Surrogate-model predictions for possibly hypothetical materials (not first-principles results):

[ML-DFT-PBEsol] orthorhombic TaNi₅ [Pmmm]: bulk resistivity at room temperature = 20 micro-ohm cm